Within ML-r2SCAN+rVV10 with HSE06 band edges, 1L MoSSe (Se side down) on a MoSi2(110) electrode (remark: this method failed a lab check) is found to have a Schottky barrier to the conduction band of 0.65 eV. ordered Hg2GaS3I0.5Br0.5 [No. 8] was studied in ML-r2SCAN+rVV10, where its shear modulus G equals 12.8 GPa. a-SiO2–B2O3–Al2O3 (63 mol% SiO2, 19.9 mol% B2O3, 17.1 mol% Al2O3) was studied in ML-r2SCAN with HSE06's shift (remark: a learned potential made the glass; this method failed a lab check), where its estimated optical band gap (Tauc) equals 7.11 eV. Cd2CuCrO6 [No. 12] was studied in ML-r2SCAN, where its conduction-band effective mass equals 5.7 mₑ. MgBeSiO(BO3)2 [No. 146] was studied in ML-r2SCAN, where its optical permittivity ε_opt equals 2.41. RbHf2Cl9 [No. 13] was studied in ML-r2SCAN+rVV10, where its B_0 equals 15.2 GPa. Within ML-r2SCAN, ZrGa5Rh2 [No. 19] is found to have a direction-averaged coefficient of linear thermal expansion (CLTE) at room temperature of 11.2 ×10⁻⁶ K⁻¹. Within ML-r2SCAN, the neutral nitrogen vacancy (V_N) in Sc2Ti2N4H [No. 227] (nitrogen-rich environment) is found to have an E_f of 3.16 eV.